Estimates, from a fitted model

Each compound, then its ML-estimated volume per atom [Å³/atom]
H₆N₄O₆Zn: 9.74
EuIr2Au: 18.49
Ge₄Ni₄Pr₃: 18.45
Ba₂Te₅Tl₂: 36.8
AlF₅H₁₂N₁₀P₄: 9.72
H₃₀Na₄O₂₃S₂: 9.32
H₄C₆NClF₂: 11.73
H₄CClBrN₂: 13.71